# ML estimates for real and hypothetical materials (not first-principles results)

tetragonal Ba2NbIrO6 (space group I4/m, tetragonal) was studied in ML-r2SCAN meta-GGA, where its separation of the two highest valence bands in the VBM spin channel equals 0.011 eV.
tetragonal CePaSe4 (space group I41/amd, tetragonal) was studied in ML-r2SCAN meta-GGA, where its separation of the two highest valence bands in the VBM spin channel equals 0.021 eV.
Within ML-r2SCAN+rVV10, V6BeBr10 (space group P-1) is found to have a separation of the two highest valence bands in the VBM spin channel of 0.011 eV.
Within ML-r2SCAN+rVV10, ZnMn3Te4 (space group Cccm) is found to have a separation of the two highest valence bands in the VBM spin channel of 0.013 eV.
Within ML-r2SCAN+U, orthorhombic GdAcCr2O8 (space group Imm2, orthorhombic) is found to have a separation of the two highest valence bands in the VBM spin channel of 0.203 eV.
monoclinic Sr2TaVO6 (space group Pm, monoclinic) was studied in ML-r2SCAN+U, where its separation of the two highest valence bands in the VBM spin channel equals 0.027 eV.
triclinic Ag2CuAuF6 (space group P-1, triclinic) was studied in ML-r2SCAN meta-GGA, where its separation of the two highest valence bands in the VBM spin channel equals 0.099 eV.
monoclinic Ca4Ce2Mn2BiH13 (space group C2/m, monoclinic) was studied in ML-r2SCAN meta-GGA, where its separation of the two highest valence bands in the VBM spin channel equals 0.044 eV.
Within ML-r2SCAN+U, triclinic NdVO3 (space group P-1, triclinic) is found to have a separation of the two highest valence bands in the VBM spin channel of 0.008 eV.
Within ML-r2SCAN+U, orthorhombic Ni3CoO4 (space group Pmma, orthorhombic) is found to have a separation of the two highest valence bands in the VBM spin channel of 0.004 eV.
Within ML-r2SCAN+rVV10, triclinic Ge13H11CoPO6 (space group P-1, triclinic) is found to have a separation of the two highest valence bands in the VBM spin channel of 0.121 eV.
SrGd2UNiO8 (space group Imm2) was studied in ML-r2SCAN+U, where its separation of the two highest valence bands in the VBM spin channel equals 0.251 eV.
Within ML-r2SCAN+U+rVV10, tetragonal Cr(PH3)2F3 (space group P-42m, tetragonal) is found to have a separation of the two highest valence bands in the VBM spin channel of 0.039 eV.
Within ML-r2SCAN+U, monoclinic Cs2BaCoV2O8 (space group P21/c, monoclinic) is found to have a separation of the two highest valence bands in the VBM spin channel of 0.003 eV.
Within ML-r2SCAN+U, tetragonal Ba3UHf2O9 (space group P-4b2, tetragonal) is found to have a separation of the two highest valence bands in the VBM spin channel of 0.030 eV.
Within ML-r2SCAN+rVV10, orthorhombic Rb2CoS2 (space group Ibam, orthorhombic) is found to have a separation of the two highest valence bands in the VBM spin channel of 0.005 eV.
cubic AuKCoF6 (space group F-43m, cubic) was studied in ML-r2SCAN+U, where its separation of the two highest valence bands in the VBM spin channel equals 0.024 eV.
Within ML-r2SCAN+rVV10, monoclinic Cs2Li2USe4 (space group C2/m, monoclinic) is found to have a separation of the two highest valence bands in the VBM spin channel of 0.221 eV.
AlV4ZnSb2O14 (space group P63) was studied in ML-r2SCAN+U, where its separation of the two highest valence bands in the VBM spin channel equals 0.003 eV.
Within ML-r2SCAN+U+rVV10, CaCo2Ti4O12 (space group C2) is found to have a separation of the two highest valence bands in the VBM spin channel of 0.046 eV.
Ni3TiO5 (space group P21/m) was studied in ML-r2SCAN+U, where its separation of the two highest valence bands in the VBM spin channel equals 0.019 eV.
tetragonal TlBa2MnO5 (space group P4/mmm, tetragonal) was studied in ML-r2SCAN+U, where its separation of the two highest valence bands in the VBM spin channel equals 0.222 eV.
Li5Mn7O16 (space group Pnnm) was studied in ML-r2SCAN+U, where its separation of the two highest valence bands in the VBM spin channel equals 0.006 eV.
orthorhombic Cs2VCl5 (space group Fmm2, orthorhombic) was studied in ML-r2SCAN+U+rVV10, where its separation of the two highest valence bands in the VBM spin channel equals 0.014 eV.